Estimates, from a fitted model

For each compound: ML-estimated heat of formation [eV per atom]; ML-estimated thermal conductivity κ [W/(m K)]; ML-estimated melting point [kelvins]
Dy3Y2Fe5O15 -2.85 3.91 1948
NdKCl4 (P-6) -2.58 1.09 914
SbReH4O4 -1.03 1.79 617
SbBrO -1.13 1.48 663
DyInC -0.33 15.3 1750
Ir8In21 -0.29 3.25 1261
Ga6Mn -0.10 14.1 682
ScAsS4 -0.89 2.66 1036